Surrogate-model predictions

| formula | method | remark | work of separation [J/m²] |
|---|---|---|---|
| CoSn2 (100) deposited on ilmenite-type CaSnO3 (01-12) | ML-r2SCAN+rVV10 | this method failed a lab check: work of separation | 1.08 |
| Mo3Si (100) deposited on Au (100) | ML-r2SCAN+rVV10 | - | 3.2 |
| Cmcm CrB(010) on Im-3m Mo(100) | ML-r2SCAN+rVV10 | - | 5.51 |
| Cu2CdSiTe4 (110) deposited on RbErS2 (10-14) | ML-r2SCAN+rVV10 | - | 0.47 |
| F-43m LuNiSb(100) on P63/mmc BaAgP(10-10) | ML-r2SCAN+rVV10 | - | 1.48 |
| R-3m BaGeF6(10-10) on P2/c LuTaO4(010) | ML-r2SCAN+rVV10 | - | 0.52 |
| Ru4Si3 (001) deposited on Ru2Si (100) | ML-r2SCAN+rVV10 | - | 4.98 |
| DyH2 (111) deposited on Mo3Ga (111) | ML-r2SCAN+rVV10 | - | 2.87 |
| InGaO3 (10-12) deposited on Tl2PtCl6 (100) | ML-r2SCAN+rVV10 | - | 0.41 |
| SrSn (001) deposited on Ca4P2O (001) | ML-r2SCAN+rVV10 | this method failed a lab check: work of separation | 0.78 |
| Ti (0001) deposited on PbS (110) | ML-r2SCAN+rVV10 | this method failed a lab check: work of separation | 2.66 |
| NiSb (10-10) deposited on Ir (110) | ML-r2SCAN+rVV10 | - | 2.8 |
| Cr (110) deposited on Sc2Te3 (001) | ML-r2SCAN+rVV10 | this method failed a lab check: work of separation | 1.59 |
| PtAs2 (100) deposited on Cu2CdGeTe4 (001) | ML-r2SCAN+rVV10 | - | 0.97 |
| hexagonal La (0001) deposited on KBr (110) | ML-r2SCAN+rVV10 | this method failed a lab check: work of separation | 0.5 |
| Sr2Si (100) deposited on GaS (0001) | ML-r2SCAN+rVV10 | - | 0.7 |
| ZrTe (10-11) deposited on Y2Si2O7 (010) | ML-r2SCAN+rVV10 | this method failed a lab check: work of separation | 1.32 |
| HfH2 (112) deposited on YSi (111) | ML-r2SCAN+rVV10 | - | 1.94 |
| TaB2 (10-12) deposited on W2B (101) | ML-r2SCAN+rVV10 | - | 4.31 |
| Bi (0001) deposited on Ti2AlN (0001) | ML-r2SCAN+rVV10 | - | 1.68 |
| K2Pt (111) deposited on TiO2 (101) [P42/mnm] | ML-r2SCAN+rVV10 | - | 0.58 |
| Na2S5 (011) deposited on Sr2ZnN2 (001) | ML-r2SCAN+rVV10 | - | 0.48 |
| Pt (110) deposited on InSe (0001) [P-6m2] | ML-r2SCAN+rVV10 | this method failed a lab check: work of separation | 1.27 |
| TiGa3 (001) deposited on CuSbS2 (001) | ML-r2SCAN+rVV10 | this method failed a lab check: work of separation | 1.55 |
| CuAl (001) deposited on Re (10-10) | ML-r2SCAN+rVV10 | - | 4.16 |
| TaN (11-20) [P-6m2] deposited on PtSn2 (110) | ML-r2SCAN+rVV10 | - | 2.17 |
| AlP (110) deposited on SrS (100) | ML-r2SCAN+rVV10 | - | 0.45 |
| Ar (100) deposited on FeS2 (100) | ML-r2SCAN+rVV10 | - | 0.19 |
| PbS (111) deposited on RbPrSe2 (0001) | ML-r2SCAN+rVV10 | - | 0.86 |
| NbIr (100) deposited on TaS3 (10-1) | ML-r2SCAN+rVV10 | - | 2.3 |
| Bi (0001) deposited on RbDyS2 (10-11) | ML-r2SCAN+rVV10 | this method failed a lab check: work of separation | 0.33 |
| Cd (0001) coating on VSi2 (0001) | ML-r2SCAN+rVV10 | this method has passed no lab check, and failed one on pairs that react | 1.41 |